Estimated by a model fitted to DFT

formula & space group & case & functional & remark & result \\
\hline
4H-CSi & #186 & Ga-Te pair (Ga$_{\mathrm{Si}}$–Te$_{\mathrm{Si}}$) & surrogate HSE06 & - & binding energy (positive if they attract) (Ga_Si(-1) + Te_Si(0) → Ga_Si–Te_Si(-1)) 0.13 eV \\
OZn & - & vacancy-Cr pair (V$_{\mathrm{O}}$–Cr$_{\mathrm{i}}$) & ML-estimated HSE06 & shallow levels aren't counted & transition level below conduction band (+2/+1) 1.01 eV \\
GaN & - & C-Cu pair (C$_{\mathrm{N}}$–Cu$_{\mathrm{Ga}}$) & surrogate HSE06 & shallow levels aren't counted & transition level above valence band (-2/-3) 3.08 eV \\
monoclinic HfO2 & P21/c & As on Hf's site next to C on O's site & ML-predicted HSE06 & - & binding energy (positive if they attract) (As_Hf(+1) + C_O(+4) → As_Hf–C_O(+5)) 1.4 eV \\
low quartz (O$_{2}$Si) & - & C-Sb pair (C$_{\mathrm{Si}}$–Sb$_{\mathrm{Si}}$) & estimated HSE06 & shallow levels aren't counted & transition level above valence band (+1/-1) 4.32 eV \\
GaInO$_{4}$Zn & #10 & Hf-K pair (Hf$_{\mathrm{In}}$–K$_{\mathrm{In}}$), modeled as an ordered alloy & ML-predicted HSE06 & shallow levels aren't counted & transition level above valence band (0/-1) 0.75 eV \\
α-Al$_{2}$O$_{3}$ & #167 & Sn-Ni pair (Sn$_{\mathrm{Al}}$–Ni$_{\mathrm{i}}$) & ML-predicted HSE06 & - & binding energy (positive if they attract) (Sn_Al(+1) + Ni_i(+1) → Sn_Al–Ni_i(+2)) -0.4 eV \\
rutile SnO2 & P42/mnm & Mo on Sn's site next to P on Sn's site & surrogate HSE06 & shallow levels aren't counted & transition level below conduction band (+3/+2) 0.96 eV \\
monoclinic Ga$_{2}$O$_{3}$ & - & Si-Fe pair (Si$_{\mathrm{Ga}}$–Fe$_{\mathrm{i}}$) & estimated HSE06 & - & binding energy (positive if they attract) (Si_Ga(+1) + Fe_i(+2) → Si_Ga–Fe_i(+3)) -0.74 eV \\
bixbyite In$_{2}$O$_{3}$ & - & P-vacancy pair (P$_{\mathrm{In}}$–V$_{\mathrm{In}}$) & ML-HSE06 & shallow levels aren't counted & transition level above valence band (+3/+2) 0.33 eV \\
diamond-cubic Ge & Fd-3m & P on Ge's site next to interstitial N & estimated HSE06 & - & binding energy (positive if they attract) (P_Ge(+1) + N_i(0) → P_Ge–N_i(+1)) 0.42 eV \\
monoclinic O$_{2}$Zr & #14 & vacancy-assisted diffusion of substitutional Te on O sites, 2+ charge state & ML-predicted HSE06 & - & migration barrier 2.72 eV \\
HfO$_{4}$Zr & #7 & La-N pair (La$_{\mathrm{Zr}}$–N$_{\mathrm{i}}$), modeled as an ordered alloy & ML-HSE06 & shallow levels aren't counted & transition level below conduction band (+1/0) 3.54 eV \\
diamond cubic Si & Fd-3m & interstitial K next to interstitial Mn & surrogate HSE06 & - & binding energy (positive if they attract) (Fermi level at the conduction band's bottom) 0.39 eV \\
h-BN & P63/mmc & B on N's site next to P on N's site & surrogate HSE06 & - & binding energy (positive if they attract) (B_N(-1) + P_N(0) → B_N–P_N(-1)) 0.55 eV \\
AlN & - & C-Sb pair (C$_{\mathrm{N}}$–Sb$_{\mathrm{Al}}$) & estimated HSE06 & shallow levels aren't counted & transition level above valence band (+1/-1) 4.37 eV \\
rhombohedral LaAlO3 & R-3c & Zn on La's site next to a vacancy of La & ML-predicted HSE06 & shallow levels aren't counted & transition level below conduction band (-1/-2) 4.5 eV \\
GaSb & - & vacancy-assisted diffusion of substitutional Ca on Ga sites, 4- charge state & estimated r2SCAN & - & migration barrier 2.11 eV \\
zinc-blende ZnS & F-43m & Li on Zn's site next to Sn on Zn's site & ML-predicted HSE06 & - & binding energy (positive if they attract) (Fermi level at mid-gap) 0.92 eV \\
cubic diamond (C) & - & B-Bi pair (B$_{\mathrm{C}}$–Bi$_{\mathrm{C}}$) & ML-HSE06 & shallow levels aren't counted & transition level above valence band (0/-1) 4.75 eV \\
2H-WSe2 & P63/mmc & F on Se's site next to N on Se's site & ML-estimated HSE06 & - & binding energy (positive if they attract) (F_Se(0) + N_Se(-1) → F_Se–N_Se(-1)) 0.39 eV \\
zircon-type O$_{4}$SiZr & - & Se-Ti pair (Se$_{\mathrm{O}}$–Ti$_{\mathrm{Zr}}$) & ML-predicted HSE06 & shallow levels aren't counted & transition level above valence band (+3/+2) 0.39 eV \\
Cu2O & Pn-3m & Sn on Cu's site next to Zr on Cu's site & estimated HSE06 & shallow levels aren't counted & transition level above valence band (+2/+1) 0.95 eV \\
beta-N$_{4}$Si$_{3}$ & #176 & C-Zr pair (C$_{\mathrm{N}}$–Zr$_{\mathrm{Si}}$) & surrogate HSE06 & - & binding energy (positive if they attract) (C_N(-1) + Zr_Si(0) → C_N–Zr_Si(-1)) -0.25 eV \\
Sc2O3 & Ia-3 & W migration by the vacancy mechanism, bixbyite, on Sc's site, paired with a vacancy of Sc, charge -2 & surrogate HSE06 & - & migration barrier 3.09 eV \\
zinc-blende GaP & F-43m & interstitial Cu next to interstitial Mn & ML-HSE06 & - & binding energy (positive if they attract) (Cu_i(+1) + Mn_i(+1) → Cu_i–Mn_i(+2)) 0.08 eV \\
anatase TiO2 & I41/amd & Hf on Ti's site next to Mg on Ti's site & ML-HSE06 & - & binding energy (positive if they attract) (Hf_Ti(0) + Mg_Ti(+1) → Hf_Ti–Mg_Ti(+1)) 0.07 eV \\
rock-salt CTi & #225 & vacancy-assisted diffusion of substitutional Cu on C sites & ML-predicted r2SCAN & - & migration barrier 4.54 eV \\